formula, symmetry, system, theory, remark, "defect's formation energy in mid-gap, under the growth that favours it [eV]"
Ba4Ti3O10, Fmm2, interstitial rhodium, "an ML model of the study of a defect (r²SCAN, against HSE06's band edges, with one trapped carrier's self-interaction removed)", further charges may be stable, 3.50